Properties predicted by machine learning for possibly hypothetical materials (not simulated directly).

melt-quenched amorphous Ge16.3Si15.9Mg1.7O66.1 by ML-r2SCAN+rVV10 (remark: a learned potential made the glass) => formation energy E_f -2.35 eV atom⁻¹
melt-quenched amorphous Zn13.4Sn13In9.9Hf3.2O60.6 by ML-r2SCAN+rVV10 (remark: a learned potential made the glass) => formation energy E_f -1.90 eV atom⁻¹
melt-quenched amorphous B11.9Al10.7Ta7.4Y7O63 by ML-r2SCAN+rVV10 (remark: a learned potential made the glass) => formation energy E_f -3.10 eV atom⁻¹
amorphous Hf68Ti26Al6 oxide by ML-r2SCAN+rVV10 (remark: a learned potential made the glass) => formation energy E_f -3.60 eV atom⁻¹
amorphous Co84Ge9Ca7 oxide by ML-r2SCAN+rVV10 (remark: a learned potential made the glass) => formation energy E_f -1.72 eV atom⁻¹
melt-quenched amorphous Ta29.8Hf3.3O38.1N28.7 by ML-r2SCAN+rVV10 (remark: a learned potential made the glass) => formation energy E_f -2.30 eV atom⁻¹
melt-quenched amorphous Si24.9Al5.5Mg5.1Sr3.5O50.1N11 by ML-r2SCAN+rVV10 (remark: a learned potential made the glass) => formation energy E_f -2.67 eV atom⁻¹
amorphous Si74Ca26 oxynitride with 40% N by ML-r2SCAN+rVV10 (remark: a learned potential made the glass) => formation energy E_f -2.29 eV atom⁻¹
melt-quenched amorphous LaSi4 (mass density 2.263 g cm⁻³) by ML-r2SCAN+rVV10 (remark: a learned potential made the glass) => formation energy E_f -0.16 eV atom⁻¹
melt-quenched amorphous germanium-selenium-sulfur (3 at.% Ge, 15 at.% Se and 82 at.% S) by ML-r2SCAN+rVV10 (remark: a learned potential made the glass) => formation energy E_f 0.06 eV atom⁻¹
amorphous Mg42Ti39Si19 oxide by ML-r2SCAN+rVV10 (remark: a learned potential made the glass) => formation energy E_f -3.13 eV atom⁻¹
melt-quenched amorphous B17.6Ti11.2Zn11.2O60 by ML-r2SCAN+rVV10 (remark: a learned potential made the glass) => formation energy E_f -2.55 eV atom⁻¹
melt-quenched amorphous Nb12.4Ta9.8Ti7.4O70.4 by ML-r2SCAN+rVV10 (remark: a learned potential made the glass) => formation energy E_f -3.00 eV atom⁻¹
amorphous cobalt-titanium-boron (84 at.% Co, 10 at.% Ti and 6 at.% B) by ML-DFT (r2SCAN) (remark: a learned potential made the glass) => formation energy E_f 0.02 eV atom⁻¹
melt-quenched amorphous zinc-silicon-tellurium-sulfur (37 at.% Zn, 13 at.% Si, 17 at.% Te and 33 at.% S) by ML-r2SCAN+rVV10 (remark: a learned potential made the glass) => formation energy E_f -0.54 eV atom⁻¹
melt-quenched amorphous Si21Ta5.7La5.3Ti1.3O66.7 by ML-r2SCAN+rVV10 (remark: a learned potential made the glass) => formation energy E_f -3.12 eV atom⁻¹